Estimated by a model fitted to DFT

{"compound": "β-Ta₂N(0001)/hexagonal Mo₂GaC(0001) interface", "method": "ML-estimated r2SCAN+rVV10", "work of separation [J/m²]": 6.6}
{"compound": "I4/mcm TiSb2(101) on P63/mmc AuSn(10-10)", "method": "ML-estimated r2SCAN+rVV10", "work of separation [J/m²]": 1.12}
{"compound": "R-3m NaScO2(10-14) on I-4 ZnIn2Te4(100)", "method": "ML-estimated r2SCAN+rVV10", "work of separation [J/m²]": 0.24}
{"compound": "P63/mmc V2GaC(0001) on R-3m Al4C3(0001)", "method": "ML-estimated r2SCAN+rVV10", "remark": "this method failed a lab check: work of separation", "work of separation [J/m²]": 2.4}
{"compound": "delafossite PtCoO₂(0001)/monoclinic Pt₃Si(110) interface", "method": "ML-estimated r2SCAN+rVV10", "work of separation [J/m²]": 4.98}
{"compound": "P63/mmc V2AlC(0001) on P21/m Ir4Si5(001)", "method": "ML-estimated r2SCAN+rVV10", "work of separation [J/m²]": 4.58}
{"compound": "hexagonal Ni₃N(101̄1)/cubic Xe(110) interface", "method": "ML-estimated r2SCAN+rVV10", "remark": "this method failed a lab check: work of separation", "work of separation [J/m²]": 0.34}
{"compound": "Pm-3m LaPd3(111) on Pm-3m SrTl(110)", "method": "ML-estimated r2SCAN+rVV10", "work of separation [J/m²]": 1.71}